Estimates, from a fitted model

# ML-estimated highest phonon frequency [cm-1]; ML-estimated isotropic shear modulus [GPa]
Na3AuO3 is 620 23
Lu2CuO4 is 630 69
SmEu2FO4 is 550 57
Si0.08C1.92B13 is 1500 150
Cs0.96Tl0.04Cl is 110 9
TiGeTe4 is 280 18
Ti0.85Mn0.15N is 620 160
P2Pt3Se8 is 490 13